According to ML-DFT-r2SCAN, TiSn2 intermetallic [C2/m] has an imaginary part of the dielectric constant due to interband transitions at 1.5 eV of 30.1.